Estimated by a model fitted to DFT

Q: What does ML-predicted HSE06 hybrid DFT give for Sr_Hf–N_O in HfSiO4 [I41/amd]?
A: The binding energy Eb (positive if bound) for N_O′ + Sr_Hf′′ -> (N_O-Sr_Hf)′′′ is -1.18 eV.

Task: estimate the ML-estimated HSE06 hybrid DFT result for Hf_Ga–F_P in cubic GaP.
Answer: binding energy Eb (positive if bound) for Fermi energy at mid-gap 0.77 eV

Q: What does ML-estimated HSE06 hybrid DFT give for Li_Mg–K_Mg in B1 MgO?
A: The binding energy Eb (positive if bound) for K_Mg^{•} + Li_Mg^{×} -> (K_Mg-Li_Mg)^{•} is 1.31 eV.

Task: estimate the ML-predicted HSE06 hybrid DFT result for Cu on O's site next to F on O's site in Cu2O [Pn-3m].
Answer: binding energy Eb (positive if bound) for Cu_O′ + F_O′ -> (Cu_O-F_O)′′ 0.17 eV

Task: estimate the ML-estimated HSE06 hybrid DFT result for F_i–Sn_C in 4H-SiC.
Answer: binding energy Eb (positive if bound) for neutral defects 1.88 eV

Task: estimate the estimated HSE06 hybrid DFT result for V_In–Ni_In in zinc-blende InP [F-43m].
Answer: binding energy Eb (positive if bound) for Ni_In^{•} + V_In^{×} -> (Ni_In-V_In)^{•} 0.56 eV

Q: What does ML-HSE06 hybrid DFT give for Mn_i–Si_Sn in alpha-SnO?
A: The binding energy Eb (positive if bound) for neutral defects is 0.5 eV.

Q: What does ML-estimated HSE06 hybrid DFT give for Ga on O's site next to Sr on Al's site in alpha-Al2O3 [R-3c]?
A: The binding energy Eb (positive if bound) for neutral defects is 4.11 eV.

Task: estimate the surrogate HSE06 hybrid DFT result for F_i–Cu_i in zinc-blende BN.
Answer: binding energy Eb (positive if bound) for Cu_i^{••} + F_i^{×} -> (Cu_i-F_i)^{••} 0.97 eV

Q: What does surrogate HSE06 hybrid DFT give for Zn_Ge–Ga_Ge in diamond-cubic Ge [Fd-3m]?
A: The binding energy Eb (positive if bound) for neutral defects is -0.11 eV.

Q: What does surrogate HSE06 hybrid DFT give for N_i–Na_Al in 2H-AlN?
A: The binding energy Eb (positive if bound) for Fermi energy at the valence band edge is 2.07 eV.

Q: What does ML-predicted HSE06 hybrid DFT give for F_i–Al_In in CuAu-I ordered In0.5Ga0.5As (compositionally ordered alloy)?
A: The binding energy Eb (positive if bound) for Al_In^{×} + F_i^{•} -> (Al_In-F_i)^{•} is 0.25 eV.

Task: estimate the ML-predicted HSE06 hybrid DFT result for Ni_i–S_Si in Si-I.
Answer: binding energy Eb (positive if bound) for neutral defects 0.43 eV

Q: What does surrogate HSE06 hybrid DFT give for a vacancy of Ge next to interstitial Co in zinc-blende SiGe [F-43m] (an ordered alloy)?
A: The binding energy Eb (positive if bound) for V_Ge′′ + Co_i^{×} -> (V_Ge-Co_i)′′ is 2.17 eV.

Task: estimate the estimated HSE06 hybrid DFT result for Nb on La's site next to interstitial F in rhombohedral LaAlO3 [R-3c].
Answer: binding energy Eb (positive if bound) for Nb_La^{••} + F_i^{×} -> (Nb_La-F_i)^{••} 0.4 eV

Q: What does surrogate HSE06 hybrid DFT give for V_Hf–N_O in monoclinic HfO2 [P21/c]?
A: The binding energy Eb (positive if bound) for N_O^{•} + V_Hf^{×} -> (N_O-V_Hf)^{•} is 5.13 eV.

Q: What does ML-predicted HSE06 hybrid DFT give for Si_N–Nb_Ga in wurtzite GaN [P63mc]?
A: The binding energy Eb (positive if bound) for Nb_Ga^{••} + Si_N^{•} -> (Nb_Ga-Si_N)^{•••} is -0.29 eV.

Q: What does surrogate HSE06 hybrid DFT give for Ga_As–C_As in cubic GaAs?
A: The binding energy Eb (positive if bound) for C_As′ + Ga_As^{•} -> (C_As-Ga_As)^{×} is 0.48 eV.

Q: What does ML-predicted HSE06 hybrid DFT give for Ba on Zr's site next to In on Zr's site in monoclinic ZrO2 [P21/c]?
A: The binding energy Eb (positive if bound) for Ba_Zr^{×} + In_Zr′ -> (Ba_Zr-In_Zr)′ is 0.82 eV.

Task: estimate the estimated HSE06 hybrid DFT result for K_i–F_O in wurtzite ZnO.
Answer: binding energy Eb (positive if bound) for F_O^{•} + K_i^{•} -> (F_O-K_i)^{••} -0.5 eV

Task: estimate the estimated HSE06 hybrid DFT result for Zr_Si–Sn_Si in beta-Si3N4.
Answer: binding energy Eb (positive if bound) for Sn_Si^{×} + Zr_Si^{×} -> (Sn_Si-Zr_Si)^{×} -0.09 eV

Q: What does ML-HSE06 hybrid DFT give for O_i–Mg_Si in quartz (SiO2) [P3221]?
A: The binding energy Eb (positive if bound) for neutral defects is 2.5 eV.

Q: What does surrogate HSE06 hybrid DFT give for Ge on Si's site next to Sr on Zr's site in ZrSiO4 [I41/amd]?
A: The binding energy Eb (positive if bound) for Fermi energy at mid-gap is 0.01 eV.

Task: estimate the surrogate HSE06 hybrid DFT result for Ti_Ca–Ga_F in CaF2 [Fm-3m].
Answer: binding energy Eb (positive if bound) for Ga_F′ + Ti_Ca^{•} -> (Ga_F-Ti_Ca)^{×} 2.18 eV

Q: What does estimated HSE06 hybrid DFT give for Y_Hf–S_O in ordered Hf0.5Zr0.5O2 [Pc] (compositionally ordered alloy)?
A: The binding energy Eb (positive if bound) for S_O^{••••} + Y_Hf′ -> (S_O-Y_Hf)^{•••} is 0.84 eV.

Task: estimate the surrogate HSE06 hybrid DFT result for N_i–Mg_Mo in molybdenite (MoS2) [P63/mmc].
Answer: binding energy Eb (positive if bound) for neutral defects 1.84 eV

Q: What does ML-predicted HSE06 hybrid DFT give for K_i–V_Sb in zinc-blende GaSb?
A: The binding energy Eb (positive if bound) for V_Sb′ + K_i^{•} + 2 e⁻ -> (V_Sb-K_i)′′ is 0.99 eV.

Task: estimate the surrogate HSE06 hybrid DFT result for Re_La–Fe_La in hexagonal La2O3 [P-3m1].
Answer: binding energy Eb (positive if bound) for Fermi energy at mid-gap 0.67 eV

Q: What does ML-estimated HSE06 hybrid DFT give for Sn_Ga–Ge_Ga in InGaZnO4 [P2/m] (compositionally ordered alloy)?
A: The binding energy Eb (positive if bound) for neutral defects is -0.38 eV.

Q: What does ML-predicted HSE06 hybrid DFT give for Zr_In–S_O in bixbyite In2O3?
A: The binding energy Eb (positive if bound) for S_O^{••••} + Zr_In^{•} -> (S_O-Zr_In)^{•••••} is -1.31 eV.

Task: estimate the ML-HSE06 hybrid DFT result for Ga on B's site next to a vacancy of As in cubic BAs [F-43m].
Answer: binding energy Eb (positive if bound) for Ga_B^{×} + V_As′ -> (Ga_B-V_As)′ 1.58 eV

Task: estimate the ML-estimated HSE06 hybrid DFT result for Sr_Ti–Re_Ti in rutile TiO2 [P42/mnm].
Answer: binding energy Eb (positive if bound) for neutral defects 4.4 eV